Source of all values: a machine-learned model estimating the named method's output, not calculations or measurements. Some random noise has been added.

ML-predicted HSE06 stepwise interstitial binding energy for O at an interstitial site trapped by the dopant-decorated vacancy ZnV in Si (remark: all defects neutral): 2.39 eV.
For an extra Au atom between lattice sites immediately neighbouring a single Nb interstitial in Ge, the ML-predicted HSE06 neutral-pair binding energy is 0.9 eV.
ML-predicted HSE06 puts the binding energy of the added interstitial for the Pd interstitial attached to a dopant-vacancy complex of composition C3V in Si (Fd-3m) (remark: all defects neutral) at 3.5 eV.
Modelling the complex formed when interstitial Ni joins a complex of one vacancy and three In on adjoining lattice sites in germanium with ML-predicted HSE06, one finds that the incremental binding energy (separate cluster and interstitial minus the combined complex, all neutral) is 1.3 eV.
In the ML-predicted HSE06 description of W at an interstitial site held at the SnV cluster in silicon (remark: all defects neutral), the interstitial-to-cluster binding energy is 2.7 eV.
ML-predicted HSE06 puts the pairing energy (isolated neutral defects minus neutral pair, positive if bound) for a single Se atom replacing Ge and one Na atom in an interstitial position in adjacent positions in the SiGe, ordered as zinc blende (the real alloy is random) lattice at 0.7 eV.
Question: For germanium with the Na_Ge substitutional defect sitting right next to Nb on the Ge sublattice, what is the neutral-pair binding energy in ML-predicted HSE06? Answer: 2.5 eV.
Turning to a dopant-vacancy complex of composition ZnSi3V in germanium, the ML-predicted HSE06 total complex binding energy (summed formation energies of the neutral constituents minus that of the neutral cluster) amounts to 1.53 eV.
If you need the neutral-state binding energy for a complex of Fe at a site normally held by Si and Sc on the Si sublattice at nearest-neighbour separation in silicon, ML-predicted HSE06 gives 1.4 eV.
Estimated complex binding energy (sum of the two neutral formation energies minus that of the neutral pair) for the Cu_Ge substitutional defect and substitutional Al on the Ge site in adjacent positions in the Ge lattice (ML-predicted HSE06): 0.5 eV.
Result for a complex of Pt at an interstitial site and Zr at a site normally held by Ge at nearest-neighbour separation in Ge, ML-predicted HSE06 level, pair stabilization energy (energy saved by combining two neutral defects into a neutral complex): about 2.66 eV.
Applied to a single Cr interstitial directly beside an extra C atom between lattice sites in germanium, ML-predicted HSE06 gives the neutral-state binding energy as 2.3 eV.
As for a single Co interstitial added to a vacancy decorated with one Ga on adjacent substitutional sites in germanium (remark: all defects neutral), the interstitial trapping energy with ML-predicted HSE06 comes out at 3.5 eV.
Applied to In substituting for Ge and Cr at a site normally held by Ge side by side in SiGe, ordered as zinc blende (the real alloy is random), ML-predicted HSE06 gives the neutral complex binding energy as 0.60 eV.
